A machine-learned model estimated all of the following values to approximate the stated functional; they are not calculations or measurements. Some random noise has been added.

Note that the ML-predicted HSE06 neutral-pair binding energy (positive when the pair is more stable than its separate neutral parts) for the Au-on-Zn substitution and a vacancy on the Zn sublattice in adjacent positions in the zinc-blende ZnS lattice is 0.1 eV.
Entry for the 1NN complex of an extra Zr atom between lattice sites with the Y_Ti substitutional defect in anatase TiO2: ML-predicted HSE06 binding energy (drop in energy from two distant neutral defects to one neutral pair) = 3.76 eV.
ML-predicted r2SCAN puts the relaxed work of separation (cost per unit area of detaching the film, with the impurity on the more favourable face) for Ir(001) in contact with TiN(001) (rock salt structure) across an interface containing 0.36 ML of Ti (remark: not checked against measurements) at 1.82 J/m².
Here the relaxed work of separation for a film of Ti(0001) on Sr-ended orthorhombic perovskite-type SrHfO3(010) with Ti at 0.43 monolayer coverage at the interface (remark: not checked against measurements) is given by ML-predicted r2SCAN as 1.92 J/m².
For the 1NN complex of Ag at an interstitial site with Cl at a site normally held by O in Ga2O3, the ML-predicted HSE06 complex binding energy (sum of the two neutral formation energies minus that of the neutral pair) is -0.3 eV.
The ML-predicted HSE06 result for the complex binding energy (sum of the two neutral formation energies minus that of the neutral pair) of Ba at a site normally held by Si and the Na_Ge substitutional defect side by side in SiGe, ordered as zinc blende (the real alloy is random) is 2.9 eV.
Going by ML-predicted HSE06, the association energy (energy released on pairing, with all species neutral) for As on the O sublattice next to Sb occupying one Si site in orthorhombic Si2N2O should be about 5.2 eV.
According to ML-predicted HSE06, the pairwise binding energy for a pair of adjacent defects in GaAs (F-43m) comprising the W_i defect and a single Ni atom replacing Ga (remark: all defects neutral) equals about 2.0 eV.
The ML-predicted r2SCAN functional places the dopant segregation energy (positive if the dopant prefers the semiconductor interior to every interface site) for the TiN/Si(111) heterointerface hosting a single S atom replacing Si (remark: an idealized interface) at -3.49 eV.
For Ir(111)/Ti-ended Ti5Si3(10-11) (Mn5Si3 structure) with 1.4e15 atoms/cm² of O between film and substrate (remark: this method has passed no lab check, and failed one on pairs that react), the ML-predicted r2SCAN+rVV10 film-substrate work of separation (including relaxation, with the impurity remaining on the surface where it is more stable) is about 1.7 J/m2.
